Estimates, from a fitted model

Columns: ML-estimated refraction index; ML-estimated band gap [eV]; ML-estimated high-frequency dielectric constant; ML-estimated Debye temperature [kelvin]; ML-estimated Young's modulus E [GPa]
KCdH3 (potassium cadmium hydride) [No. 62], 1.82 3.92 3.54 264 34.8
Na3GaF6 (sodium gallium fluoride), 1.35 8.67 1.80 412 63
SrCu(GeO3)2, 1.82 2.87 3.24 405 108
CsPdBr3 (cesium palladium bromide), 2.07 1.85 4.11 120 16.0
NdScC3O6, 1.82 4.26 3.39 391 82
KW0.05Re0.95O4 (potassium tungsten rhenium oxide), 1.71 4.10 2.93 215 29.5
BaI2H12O6, 1.64 4.43 2.70 214 19.7
LiIn(GeO3)2, 1.80 4.51 3.20 458 130